Approximate values: calculated results with some random noise added.

With exchange and correlation described by approximate r2SCAN meta-GGA, the migration barrier (in all three dimensions) for vanadium migration by the interstitial mechanism in Ge (Fd-3m, diamond-cubic, charge +2, unpaired electrons: 3) is about 1.13 eV.
At the approximate r²SCAN+rVV10 with HSE06 band edges level, the hole barrier from the lower sheet into the upper for SnSe2 on BiTeI (remark: this method failed a lab check: barrier for holes) is about -0.29 eV.
The conduction offset (film less substrate) obtained with approximate r²SCAN+rVV10 with HSE06 band edges for C2/c Al2Ge2O7(100) on C2/c Lu2SiO5(11-1) is about -2.21 eV.
[approximate HSE06 hybrid DFT] The binding energy (positive if they attract) (S_O(+8) + Sc_Hf(-1) → S_O–Sc_Hf(+7)) for a complex of a scandium-for-hafnium substitution and a sulfur-for-oxygen substitution in m-hafnium(IV) oxide (remark: the host may rearrange around S_O–Sc_Hf(+7); S_O–Sc_Hf(+7) may not be converged; S_O(+8) may not be converged; a level of S_O–Sc_Hf may be missing) is about 2.25 eV.
The metastable transition level below conduction band (+3/+2) for a complex of a strontium-for-zirconium substitution and a carbon-for-oxygen substitution in monoclinic zirconium(IV) oxide (P2₁/c, monoclinic), according to approximate HSE06 hybrid DFT, is about 2.5 eV.
Property: binding energy (positive if they attract) (between neutral defects); system: a complex of a tin-for-indium substitution and a gallium-for-indium substitution in bixbyite diindium trioxide; approximate HSE06 hybrid DFT value: -0.27 eV.
Going by approximate r2SCAN meta-GGA, the top of the highest hop in which the guest moves for sulfur-vacancy-assisted migration of sulfur-site nitrogen in bulk 2H-moly disulfide (+1 charge state) (remark: In r2SCAN, at the highest saddle, a mostly empty level lies below the host's valence edge, so the defect may not quite hold this charge there) should be about 3.22 eV.
